ML estimates

Zr6IrAl2 in Cm by ML-r2SCAN meta-GGA => compression modulus 111 GPa
rhombohedral Ga3PO7(11-20) covered by rock-salt NbN(100) by ML-r²SCAN+rVV10 with HSE06 band edges (remark: this method failed a lab check) => electron injection barrier 1.2 eV
BiNa2O6Ru in No. 14 by ML-r2SCAN meta-GGA => estimated band gap 0.1 eV
Tl(0001) on V2O5(001) (shcherbinaite structure) by ML-r²SCAN+rVV10 with HSE06 band edges => electron injection barrier 0.5 eV
Ca3O8V2 in No. 2 by ML-r2SCAN meta-GGA => formation energy from the elements -3.1 eV atom⁻¹
Ca3Pt4Ge4 in Immm by ML-r2SCAN meta-GGA => rigidity modulus 33 GPa
interface between Nb(110) and lithiophosphate-structured Li3PO4(110) by ML-r²SCAN+rVV10 with HSE06 band edges => electron injection barrier 3.6 eV
melt-quenched amorphous Ge27S7Sb20Se46 by ML-r²SCAN+rVV10 (remark: a learned potential made the glass) => formation energy relative to the pure elements -0.1 eV atom⁻¹
AlTl/amorphous Al2O3 by ML-r2SCAN meta-GGA (remark: a learned potential made the glass) => ideal work of separation with unrelaxed surfaces 0.8 J m-2
Cu3Ge2Si in No. 14 by ML-r2SCAN meta-GGA => compression modulus 107 GPa
HfN6P2Ra2 in No. 2 by ML-r2SCAN meta-GGA => electron effective mass m* 0.8 m_e
2H beta-CCuNS, Se-for-S substitution by ML-r²SCAN with HSE06 band edges (remark: further charges may be stable) => (0/-) level relative to the valence band maximum 2.4 eV
MnNb3O8 in No. 166 by ML-r²SCAN+rVV10 (remark: without LO-TO splitting) => ω_max(Γ) 787 cm⁻¹
GaSb0.0625As0.9375/Ge0.8125Si0.1875 (substrate: Zn0.125Mg0.875Se(110)) by ML-HSE06 + SOC (remark: this method failed a lab check) => ΔEc (Si0.1875Ge0.8125 relative to GaAs0.9375Sb0.0625) 0.0 eV
bilayer MgFe2S4 (group 160) by ML-r²SCAN+rVV10 (remark: this method failed a lab check) => work of adhesion 0.34 J m-2
FeMn2O9Sr2Y in No. 143, evaluated at temperature T = 300 K by ML-r²SCAN+U => κ_lat without phonon-isotope scattering 3 W m-1 K-1